Learned estimates of DFT results for known or invented materials (not simulated directly):

Ba0.5Pb0.5SnO3/PbSnO3 on PbSnO3(001) | an ML model of a dielectric-dependent hybrid with spin–orbit coupling (remark: this method failed a lab check) | conduction-band edge of the second layer above that of the first layer 0.47 eV
β-Al0.75In0.25GaO3–β-(Al0.25Ga0.75)2O3 heterointerface on a (010) β-Ga2O3 substrate | an ML model of a dielectric-dependent hybrid with spin–orbit coupling (remark: this method failed a lab check) | conduction-band edge of the second layer above that of the first layer -0.04 eV
Ba0.5Ca0.5Zr0.75Ge0.25O3/La0.5Y0.5ScO3 on CaHf0.25Sn0.75O3(001) | an ML model of a dielectric-dependent hybrid with spin–orbit coupling (remark: this method failed a lab check) | conduction-band edge of the second layer above that of the first layer 1.12 eV
LaScO3–SrSnO3 heterointerface on a (001) BaSn0.25Ti0.75O3 substrate | an ML model of a dielectric-dependent hybrid with spin–orbit coupling (remark: this method failed a lab check) | conduction-band edge of the second layer above that of the first layer -2.53 eV
β-AlIn0.5Ga0.5O3–β-AlGaO3 heterointerface on a (−201) β-Ga2O3 substrate | an ML model of a dielectric-dependent hybrid with spin–orbit coupling (remark: this method failed a lab check) | conduction-band edge of the second layer above that of the first layer 0.54 eV
Ba0.5Pb0.5Hf0.75Ti0.25O3/Ba0.5Sr0.5ZrO3 on KNbO3(001) | an ML model of a dielectric-dependent hybrid with spin–orbit coupling (remark: this method failed a lab check) | conduction-band edge of the second layer above that of the first layer 0.84 eV
Ba0.5Sr0.5HfO3–Sr0.5Pb0.5HfO3 heterointerface on a (001) K0.5Ag0.5NbO3 substrate | an ML model of a dielectric-dependent hybrid with spin–orbit coupling (remark: this method failed a lab check) | conduction-band edge of the second layer above that of the first layer -0.81 eV
BaHf0.25Ti0.75O3–BaHf0.75Ti0.25O3 heterointerface on a (001) LaInO3 substrate | an ML model of a dielectric-dependent hybrid with spin–orbit coupling (remark: this method failed a lab check) | conduction-band edge of the second layer above that of the first layer 0.81 eV